Learned estimates of DFT results for real and hypothetical materials

formula, symmetry, method, remark, result
CuAu(101) on La2SiO5(−101) (X1 oxyorthosilicate structure), -, ML-r²SCAN+rVV10 with HSE06 band edges, -, n-SBH 3.18 eV
ZnGeSiO5, "P-1, triclinic", ML-r2SCAN meta-GGA, -, average electron effective mass 0.38 m0
"GaAs1−xPx (x = 0.5)/AlAs, coherently strained to (110)-oriented Ge", -, ML-HSE06+SOC, this method failed a lab check, VBO (first layer relative to the second layer) 0.41 eV
Mo3Co(111) surface, "Pm-3n, cubic", ML-r2SCAN meta-GGA, -, work function Φ 4.14 eV